Surrogate-model predictions

Formula; Theory; Remark; Work of separation [J/m²]
tetragonal WSi2(110)/hexagonal Nb2AlC(0001); ML-r2SCAN+rVV10; -; 5.1
CsCl-type PrHg(100)/cubic ZrRu(100); ML-r2SCAN+rVV10; -; 3.74
C15 PrMg2(111)/fcc Pt(111); ML-r2SCAN+rVV10; -; 4.33
cubic K2O(111)/rhombohedral Ga2O3(0001); ML-r2SCAN+rVV10; -; 0.99
cubic FeRh(100)/rock-salt NdSb(100); ML-r2SCAN+rVV10; -; 2.31
F-43m BeTe(110) on Fm-3m Li2O(111); ML-r2SCAN+rVV10; -; 0.23
cubic FeNi3(111)/α-AlAsO4(0001); ML-r2SCAN+rVV10; this method failed a lab check: work of separation; 1.44
Pd(111)/Mg-terminated MgB2(0001) interface; ML-r2SCAN+rVV10; this method has passed no lab check, and failed one on pairs that react; 4.05
Pt(001)/Ti-terminated Ti5Si3(10−11) interface; ML-r2SCAN+rVV10; this method has passed no lab check, and failed one on pairs that react; 5.72
tetragonal Nb5Se4(110)/tetragonal HfO2(001); ML-r2SCAN+rVV10; this method failed a lab check: work of separation; 1.13
Pm-3m RuAl(110) on I-43d Sc4C3(110); ML-r2SCAN+rVV10; this method failed a lab check: work of separation; 2.39
rhombohedral PdCoO2(0001)/trigonal SiO2(01-11); ML-r2SCAN+rVV10; this method failed a lab check: work of separation; 2.62
trigonal TiSe2(0001)/tetragonal Ba2OTe(001); ML-r2SCAN+rVV10; this method failed a lab check: work of separation; 0.43
Pm-3n Nb3Sn(110) on F-43m ScNiSb(110); ML-r2SCAN+rVV10; this method failed a lab check: work of separation; 3.05
cubic YH2(110)/Td-WTe2(001); ML-r2SCAN+rVV10; -; 1.18
Cr(110) on ZnWO4(010) (wolframite structure); ML-r2SCAN+rVV10; this method failed a lab check: a work of adhesion's change between two substrates; 1.87
trigonal SiO2(10-10)/orthorhombic SrCaSi(001); ML-r2SCAN+rVV10; -; 2.51
P4/mmm FePt(001) on P63/mmc PtSn(10-11); ML-r2SCAN+rVV10; -; 3.24
Hf(0001)/YSi(111) interface; ML-r2SCAN+rVV10; this method has passed no lab check, and failed one on pairs that react; 2.76
L12 VRh3(111)/orthorhombic FeSe2(010); ML-r2SCAN+rVV10; this method failed a lab check: work of separation; 2.46
tetragonal Zr3GeO8(103)/tetragonal Ba4As2O(101); ML-r2SCAN+rVV10; -; 1.93
cubic PtSn2(111)/rhombohedral Sr2NI(11-20); ML-r2SCAN+rVV10; this method failed a lab check: work of separation; 0.86
tetragonal BaSrTi2O6(100) [perovskite (110)]/perovskite GdScO3(100); ML-r2SCAN+rVV10; -; 2.8
cubic LaSb(100)/tetragonal Ti4O5(001); ML-r2SCAN+rVV10; -; 1.45
orthorhombic K2Se3(110)/rhombohedral CuAlO2(01-12); ML-r2SCAN+rVV10; -; 0.52
cubic Ca(111)/fcc Pt(100); ML-r2SCAN+rVV10; -; 4.08
fcc Al(110)/tetragonal Nb3B2(110); ML-r2SCAN+rVV10; -; 3.82
β′-NbRu(101)/1T'-MoTe2(001); ML-r2SCAN+rVV10; -; 1.76
cubic ScPt(111)/L21 Co2FeAl(111); ML-r2SCAN+rVV10; -; 3.5
α-MoGe2(001)/trigonal CaMg2Bi2(0001); ML-r2SCAN+rVV10; this method failed a lab check: work of separation; 1.54
2H-AgAlO2(10-10)/trigonal BaZnO2(01-12); ML-r2SCAN+rVV10; -; 1.03
tetragonal TiAl(110)/pyrite-type PdSb2(100); ML-r2SCAN+rVV10; -; 2.08